{"compound": "ThHo2Si2C", "space_group": "P4/mmm", "method": "ML-r2SCAN meta-GGA", "interband part of Im ε(ω) at a photon energy of 3 eV": 13.1}
{"compound": "La2ZnAl", "space_group": "Pmma", "method": "ML-r2SCAN meta-GGA", "interband part of Im ε(ω) at a photon energy of 3 eV": 10.6}
{"compound": "Sn13As3Se12", "space_group": "I23", "method": "ML-r2SCAN meta-GGA", "interband part of Im ε(ω) at a photon energy of 3 eV": 21.2}
{"compound": "Y8Ga4NO", "space_group": "P21/m", "method": "ML-r2SCAN meta-GGA", "interband part of Im ε(ω) at a photon energy of 3 eV": 9.0}
{"compound": "Na3Ho4Se4S3", "space_group": "P-4m2", "method": "ML-r²SCAN+rVV10", "interband part of Im ε(ω) at a photon energy of 3 eV": 0.702}
{"compound": "MgTa2Nb2", "space_group": "R-3m", "method": "ML-r2SCAN meta-GGA", "interband part of Im ε(ω) at a photon energy of 3 eV": 15.8}
{"compound": "Rh8Zn2Sn", "space_group": "C2/m", "method": "ML-r2SCAN meta-GGA", "interband part of Im ε(ω) at a photon energy of 3 eV": 15.1}
{"compound": "MgPdPtZn", "space_group": "I-4m2", "method": "ML-r2SCAN meta-GGA", "interband part of Im ε(ω) at a photon energy of 3 eV": 9.6}
{"compound": "CsNaSc2ZnSn4", "space_group": "P-42m", "method": "ML-r2SCAN meta-GGA", "interband part of Im ε(ω) at a photon energy of 3 eV": 14.0}
{"compound": "Sc2Ga7CoNiAu", "space_group": "Amm2", "method": "ML-r2SCAN meta-GGA", "interband part of Im ε(ω) at a photon energy of 3 eV": 19.7}
{"compound": "Sr3Ca2Ge6Pt4Rh6", "space_group": "P3m1", "method": "ML-r2SCAN meta-GGA", "interband part of Im ε(ω) at a photon energy of 3 eV": 9.5}
{"compound": "SmNiGe2", "space_group": "Cmcm", "method": "ML-r2SCAN meta-GGA", "interband part of Im ε(ω) at a photon energy of 3 eV": 13.2}
{"compound": "La3Y4Pd", "space_group": "Cmmm", "method": "ML-r2SCAN meta-GGA", "interband part of Im ε(ω) at a photon energy of 3 eV": 9.1}
{"compound": "VInMo3Ir", "space_group": "P3", "method": "ML-r2SCAN meta-GGA", "interband part of Im ε(ω) at a photon energy of 3 eV": 24.8}
{"compound": "Nb6P2O", "space_group": "C2/m", "method": "ML-r2SCAN meta-GGA", "interband part of Im ε(ω) at a photon energy of 3 eV": 18.3}
{"compound": "PtCuZn2", "space_group": "I4/mmm", "method": "ML-r2SCAN meta-GGA", "interband part of Im ε(ω) at a photon energy of 3 eV": 8.2}
{"compound": "Ge2HfAu9", "space_group": "P4/mmm", "method": "ML-r2SCAN meta-GGA", "interband part of Im ε(ω) at a photon energy of 3 eV": 13.5}
{"compound": "Nd3F2P4", "space_group": "C2/m", "method": "ML-r2SCAN meta-GGA", "interband part of Im ε(ω) at a photon energy of 3 eV": 8.3}
{"compound": "Ca4Sc4Sn2Rh", "space_group": "P-62m", "method": "ML-r2SCAN meta-GGA", "interband part of Im ε(ω) at a photon energy of 3 eV": 10.2}
{"compound": "FeCoCu2Be3", "space_group": "I4mm", "method": "ML-r2SCAN meta-GGA", "interband part of Im ε(ω) at a photon energy of 3 eV": 12.4}
{"compound": "Ti2RuInC", "space_group": "P4/mmm", "method": "ML-r2SCAN meta-GGA", "interband part of Im ε(ω) at a photon energy of 3 eV": 16.4}
{"compound": "Hf2Ta8NbCo3Rh2", "space_group": "P31m", "method": "ML-r2SCAN meta-GGA", "interband part of Im ε(ω) at a photon energy of 3 eV": 19.3}
{"compound": "Th12Ga24AgSn2", "space_group": "R3", "method": "ML-r2SCAN meta-GGA", "interband part of Im ε(ω) at a photon energy of 3 eV": 16.6}
{"compound": "BaCa2LaPd", "space_group": "P4/mmm", "method": "ML-r2SCAN meta-GGA", "interband part of Im ε(ω) at a photon energy of 3 eV": 5.03}
{"compound": "Y2Nb6ZnRuRh5", "space_group": "Immm", "method": "ML-r2SCAN meta-GGA", "interband part of Im ε(ω) at a photon energy of 3 eV": 21.3}
{"compound": "CaAuPb", "space_group": "Fmm2", "method": "ML-r2SCAN meta-GGA", "interband part of Im ε(ω) at a photon energy of 3 eV": 11.2}
{"compound": "Ru8ZnGa23", "space_group": "C2/m", "method": "ML-r2SCAN meta-GGA", "interband part of Im ε(ω) at a photon energy of 3 eV": 18.1}
{"compound": "Zr2Co2In", "space_group": "Cmmm", "method": "ML-r2SCAN meta-GGA", "interband part of Im ε(ω) at a photon energy of 3 eV": 17.8}
{"compound": "HfCu30Ni2Ru3", "space_group": "Cmme", "method": "ML-r2SCAN meta-GGA", "interband part of Im ε(ω) at a photon energy of 3 eV": 11.2}
{"compound": "Tm4Ga3BiPt4", "space_group": "Pnma", "method": "ML-r2SCAN meta-GGA", "interband part of Im ε(ω) at a photon energy of 3 eV": 13.4}
{"compound": "SrPdPt3", "space_group": "Cmcm", "method": "ML-r2SCAN meta-GGA", "interband part of Im ε(ω) at a photon energy of 3 eV": 12.1}
{"compound": "Y2HfScCu2Ge5", "space_group": "P4mm", "method": "ML-r2SCAN meta-GGA", "interband part of Im ε(ω) at a photon energy of 3 eV": 14.4}